Properties predicted by machine learning for materials that may not exist (not simulated directly)

| Formula | Space group | Theory | Inverse volume compressibility [GPa] |
|---|---|---|---|
| Ti5NbNi4 | P2/m | ML-r²SCAN | 155 |